Sn2RhSr (space group Cmcm) / ML-r2SCAN / plasma frequency: 4.15 eV
NiMn3Ta2 (space group R-3m) / ML-r2SCAN / plasma frequency: 2.34 eV
Ga7Au12La2 (space group P-3) / ML-r2SCAN / plasma frequency: 3.88 eV
NiY2Sb2 (space group I-42d) / ML-r²SCAN+rVV10 / plasma frequency: 0.84 eV